Estimates for ideal, clean interfaces

LaS(100)/LiGa(100) | estimated r2SCAN+rVV10 | ideal work of separation (W_sep) 1.42 J/m2
P42/mnm CrO2(100) on I4/mcm Ta2B(001) | estimated r2SCAN+rVV10 | ideal work of separation (W_sep) 3.77 J/m2
Pt(100)/TaN(10-10) [P-62m] | estimated r2SCAN+rVV10 | ideal work of separation (W_sep) 4.63 J/m2
TaS2(0001)/Ti2InN(10-10) | estimated r2SCAN+rVV10 | ideal work of separation (W_sep) 1.53 J/m2
Ac(110)/KYS2(10-14) | estimated r2SCAN+rVV10 (remark: this method failed a lab check: work of separation) | ideal work of separation (W_sep) 0.78 J/m2
Fe2B(211)/ErAuSn(110) | estimated r2SCAN+rVV10 (remark: this method failed a lab check: work of separation) | ideal work of separation (W_sep) 2.74 J/m2
Fe(110)/CoSn2(100) | estimated r2SCAN+rVV10 | ideal work of separation (W_sep) 2.37 J/m2
WB2(0001)/NdB6(111) | estimated r2SCAN+rVV10 | ideal work of separation (W_sep) 3.87 J/m2
YH2(110)/Cu(111) | estimated r2SCAN+rVV10 | ideal work of separation (W_sep) 1.96 J/m2
Cu3Au(111)/Al-terminated Ti3AlC2(0001) (312 MAX type) interface | estimated r2SCAN+rVV10 (remark: this method has passed no lab check, and failed one on pairs that react) | separation work 3.09 J/m2
Cu3Au(111)/MgI2(0001) | estimated r2SCAN+rVV10 (remark: this method failed a lab check: work of separation) | ideal work of separation (W_sep) 0.37 J/m2
Se(10-10)/CsO(011) | estimated r2SCAN+rVV10 | ideal work of separation (W_sep) 0.4 J/m2